ML estimates for real and hypothetical materials (not calculations).

When a single K ↔ Rb site swap in KRbSe [#62] (charge: 0) is calculated with ML-r2SCAN+rVV10, the E_f (close antisite pair) is 0.17 eV. We ran ML-DFT-r2SCAN on NiCuCaS3 [#40] and found that its estimated energy band gap is 0.00 eV. When non-crystalline La-Ta-O (cation ratio La:Ta = 85:15) is calculated with ML-r2SCAN with HSE06's shift (remark: a learned potential made the glass; this method failed a lab check), the estimated optical gap E_opt from Tauc extrapolation is 4.99 eV. We ran ML-DFT-r2SCAN on MgNaBr2Cl [#62] and found that its rigidity modulus is 16.4 GPa. When an orthorhombic Pd2B(101)/hexagonal tungsten diselenide (0001) stack is calculated with ML-r2SCAN+rVV10 (remark: this method failed a lab check), the work of separation per unit area is 0.74 J m⁻². We ran ML-DFT-HSE06 on the (0001) surface of CaGeSeO6 [P312] (from the bulk band edges) and found that its ionisation energy is 5.82 eV. We ran ML-DFT-r2SCAN on Pd2Co [#71] and found that its electrical resistivity at 300 K is 3.67 μΩ cm. When magnesium fluoride (110) with an antimony(0001) overlayer is calculated with ML-r2SCAN+rVV10 with HSE06 band edges, the φBn is 2.87 eV. When a neutral N vacancy in BN [F-43m] (N-rich) is calculated with ML-DFT-r2SCAN, the formation enthalpy is 8.18 eV. When Zr2HfGeO8 [#189] (temperature: 300) is calculated with ML-DFT-r2SCAN, the lattice contribution to the thermal conductivity at 300 K (directional average, single isotope per element, r2SCAN + BTE) is 5.3 W/m·K. When non-crystalline Sr22.3Si19.8O49.8N8.1 is calculated with ML-DFT-r2SCAN (remark: a learned potential made the glass), the per-atom formation energy is -2.89 eV/atom. When non-crystalline tellurium magnesium oxide (Te0.61Mg0.39O1.61) is calculated with ML-r2SCAN with HSE06's shift (remark: a learned potential made the glass; this method failed a lab check), the estimated optical gap E_opt from Tauc extrapolation is 3.82 eV.